Estimates for ideal, clean interfaces

| Crystal | Theory | Remark | Work of separation [J/m2] |
|---|---|---|---|
| film of hexagonal TaGe₂ (101̄1) on orthorhombic HfSi₂ (010) | estimated r2SCAN+rVV10 | - | 3.19 |
| film of tetragonal W₂B (001) on cubic SrPd₂ (100) | estimated r2SCAN+rVV10 | - | 3.57 |
| film of cubic LiBr (100) on hexagonal GaN (101̄0) | estimated r2SCAN+rVV10 | - | 0.74 |
| film of tetragonal CuAlSe₂ (110) on tetragonal BaO₂ (001) | estimated r2SCAN+rVV10 | - | 0.85 |
| P63/mmc AuSn(0001) on Cmcm NiB(110) | estimated r2SCAN+rVV10 | - | 2.23 |
| film of orthorhombic PtSi (100) on monoclinic Pb₂O₃ (102̄) | estimated r2SCAN+rVV10 | this method failed a lab check: work of separation | 2.55 |
| film of tetragonal Ir₃Si (110) on hexagonal Be (0001) | estimated r2SCAN+rVV10 | - | 5.4 |
| film of cubic HoMg (110) on cubic TiTc (100) | estimated r2SCAN+rVV10 | - | 3.59 |
| film of rhombohedral RbNdSe₂ (0001) on monoclinic Ba₂Bi₂O₅ (101̄) | estimated r2SCAN+rVV10 | - | 0.66 |
| film of rhombohedral Ni₃Se₂ (112̄0) on tetragonal FePd (101) | estimated r2SCAN+rVV10 | - | 2.99 |
| film of tetragonal Pt₃Ge (211) on tetragonal MnIr (112) | estimated r2SCAN+rVV10 | - | 3.99 |
| Pmc21 AlInN2(100) [wurtzite (11-20)] on P63mc ZnO(11-20) | estimated r2SCAN+rVV10 | - | 4.07 |
| film of hexagonal Si₃N₄ (101̄0) on rhombohedral KPrS₂ (0001) | estimated r2SCAN+rVV10 | - | 0.99 |
| P63/mmc MoS2(0001) on Cmc21 Ge2ON2(110) | estimated r2SCAN+rVV10 | - | 0.36 |
| film of cubic Cu (110) on tetragonal TbVO₄ (100) | estimated r2SCAN+rVV10 | this method failed a lab check: work of separation | 1.1 |
| film of cubic Cu (111) on tetragonal Ta₄N₅ (001) | estimated r2SCAN+rVV10 | - | 1.99 |
| film of cubic K₂O (111) on cubic GaSb (111)A | estimated r2SCAN+rVV10 | - | 1.03 |
| film of cubic Co₂FeAl (100) on orthorhombic TiB (210) | estimated r2SCAN+rVV10 | - | 4.4 |
| film of cubic NbC (100) on orthorhombic Hf₃AlN (001) | estimated r2SCAN+rVV10 | - | 3.09 |
| film of orthorhombic SnS (100) on rhombohedral MgAl₂Se₄ (0001) | estimated r2SCAN+rVV10 | - | 0.25 |
| Fm-3m Na2Se(110) on C2/m Lu2Si2O7(010) | estimated r2SCAN+rVV10 | - | 1.19 |
| film of tetragonal NbP (001) on cubic VIr₃ (100) | estimated r2SCAN+rVV10 | - | 5.17 |
| film of cubic ZrRu (110) on tetragonal InGaAs₂ (112) [zincblende (110)] | estimated r2SCAN+rVV10 | this method failed a lab check: work of separation | 2.59 |
| Ag(001) on Cu2O(111) (cuprite structure) | estimated r2SCAN+rVV10 | this method failed a lab check: a work of adhesion's change between two substrates | 1.68 |